Estimated by a model fitted to DFT

compound  space group  case  method  result
β-gallia  C2/m  cobalt diffusing interstitially, q=0  ML-estimated r2SCAN  migration barrier 0.07 eV
wurtzite GaN  P63mc  F on N's site next to Hf on Ga's site  estimated HSE06  binding energy (positive if they attract) (F_N(+2) + Hf_Ga(+1) → F_N–Hf_Ga(+3)) -1.07 eV